Machine-learning estimates, not calculations

1. Nb$_{3}$Ge(111)/CoSi$_{2}$(111): ML-predicted r²SCAN+rVV10 work of separation 4.1 J/m^2